ML-DFT-r2SCAN gives Al2CsO18Rb2RhTe3 (space group P-1) a rigidity modulus of 34.2 GPa. ML-r²SCAN+rVV10 gives the (001) surface of Li2ScZrSb8O15N (space group C2) (from the bulk band edges) a VBM depth below vacuum of 5.45 eV. ML-DFT-r2SCAN predicts that Ga2InSe4Tl (space group I422) has a static relative permittivity of 27.4. ML-r²SCAN with HSE06's shift gives amorphous Zr72La16Ba12 oxide (remark: a learned potential made the glass; this method failed a lab check) a predicted Eg (Tauc) of 5.22 eV. ML-r²SCAN+rVV10 with HSE06 band edges predicts that Fe(110) on Sr2TiO4(001) (K2NiF4 structure) has a Schottky barrier to the conduction band of 0.04 eV. ML-DFT-r2SCAN gives a dilute In impurity in vanadium metal (space group P63/mmc) a solution energy E_sol (elemental solute reference) of 0.18 eV. ML-r²SCAN+rVV10 gives the (102) surface plane of As2Ba2FIn (space group I-42d) a VBM depth below vacuum of 3.67 eV. ML-r²SCAN+rVV10 with HSE06 band edges gives the tetragonal Pb2ZrTiO6 (100) [perovskite (110)]/trigonal BaMg2Bi2 (10-11) heterointerface, coincidence cell 2 a valence-band offset (film minus the substrate) of -3.12 eV. ML-r²SCAN with HSE06 band edges gives V vacancy in V2Mo2O11 (space group Pmmn) (remark: further charges may be stable) a (+1/0) defect level above the top of the valence band of 0.93 eV. ML-optB86b-vdW predicts that Be2I6Pd (space group Pmna) has a predicted band gap of 1.05 eV. ML-r²SCAN+rVV10 with HSE06 band edges gives orthorhombic SrSnO3 (001) contacted by tetragonal TiAl3 (001) (remark: this method failed a lab check) a Schottky barrier to the conduction band of -0.21 eV. an ML model of the study of adsorption in HSE06+D4 (starting from r²SCAN's structures) predicts that the (001) surface of W6MoInSi16 (space group Pmma) has an E_ads(H) from HSE06+D4 of -0.63 eV. ML-DFT-r2SCAN predicts that the (001) surface plane of CaO6Ti2Zn (space group C2/c) has a specific surface energy of 0.89 J/m^2. ML-DFT-HSE06 gives an O-site vacancy in HfO5SiSr (space group C2/c) (remark: further charges may be stable) a (+1/0) defect level above the top of the valence band of 5.11 eV. ML-DFT-r2SCAN gives F3Ga2Gd3Sr2 (space group P-1) a bare plasma frequency ωpl of 1.09 eV. ML-r²SCAN+rVV10 with HSE06 band edges predicts that the Ta (110)/GaTe monolayer junction (remark: this method failed a lab check) has a Schottky barrier to the conduction band of 0.71 eV.